Estimates from a network trained on simulations for real and hypothetical materials:

| Formula | Space group | System | Theory | Remark | Result |
|---|---|---|---|---|---|
| tetragonal NbPd3Zn2 (0 0 1) surface | P4/mmm, tetragonal | - | ML-r²SCAN | - | E_vac − E_F 4.13 eV |
| monoclinic KBiO2 (1 1 0) surface | C2/c, monoclinic | from the bulk band edges | ML-r²SCAN | - | E_vac − E_VBM 3.55 eV |
| interface of BaSnO3 with BaZr0.25Sn0.75O3, strained to SrHf0.5Sn0.5O3 (001) | - | - | an ML model of a dielectric-dependent hybrid+SOC | this method failed a lab check | ΔE_c (BaZr0.25Sn0.75O3 relative to BaSnO3) 1.65 eV |
| Hf5Ge3(10-10) on a Cu3VS4(110) substrate | - | - | ML-r2SCAN+rVV10 | this method failed a lab check | W_sep 2.64 J m⁻² |
| orthorhombic ZrGe2 | Cmcm, orthorhombic | Zr vacancy diffusion, path: the easiest | ML-r2SCAN on a learned potential's paths | - | migration energy barrier 2.28 eV |
| tetragonal ordered AgIn0.5Ga0.5Te2 | I-4, tetragonal | neutral V_Ag, silver-rich environment | ML-r2SCAN+rVV10 | - | formation energy 0.36 eV |
| CuAu-ordered CuAlS2 | - | F_S | ML-r2SCAN with HSE06 band edges | further charges may be stable | (0/-1) acceptor level above the valence band 1.79 eV |
| BL TaNb2 | - | - | ML-r2SCAN+rVV10 | this method failed a lab check | work of separation W_sep 0.407 J m⁻² |